Estimates for ideal, clean interfaces

Crystal; Method; Remark; Work of separation [J/m²]
Pmc2_1 AlInN2(010) [wurtzite (10-10)] with a Cmc2_1 Ag2GeS3(100) overlayer; ML-predicted r2SCAN+rVV10; -; 0.86
F-43m GaSb(100) with an I4/mmm Rb2CaH4(001) overlayer; ML-predicted r2SCAN+rVV10; -; 0.56
F-43m CdS(100) with an I4/mcm Ta2B(001) overlayer; ML-predicted r2SCAN+rVV10; this method failed a lab check: work of separation; 3.11
Amm2 SrNb6O16(010) with a Fm-3m Rh(100) overlayer; ML-predicted r2SCAN+rVV10; this method failed a lab check: work of separation; 1.86
P6_3/mmc Ti(10-11) with a Fm-3m Co2MnAl(100) overlayer; ML-predicted r2SCAN+rVV10; -; 4.98
Fm-3m NaI(110) with a R3c BiFeO3(11-20) overlayer; ML-predicted r2SCAN+rVV10; -; 0.6
Cmc21 Mg2PN3(100) on P42/m La2Pd2O5(110); ML-predicted r2SCAN+rVV10; -; 1.47
F-43m InP(100) on Fd-3m ZnRh2O4(100); ML-predicted r2SCAN+rVV10; -; 3.17
P6_3mc ZnS(10-10) [4H polytype] with an Imm2 Cu2GeTe3(010) overlayer; ML-predicted r2SCAN+rVV10; this method failed a lab check: work of separation; 0.44
Pnma BaH2(100) with an I4/mmm SnF4(001) overlayer; ML-predicted r2SCAN+rVV10; -; 1.09
P-3m1 Ge2Sb2Te5(0001) with a Pm-3m TbZn(100) overlayer; ML-predicted r2SCAN+rVV10; this method failed a lab check: work of separation; 2.28
Fm-3m Cs2ZrCl6(110) with a Pnma Ca2Si(011) overlayer; ML-predicted r2SCAN+rVV10; -; 0.65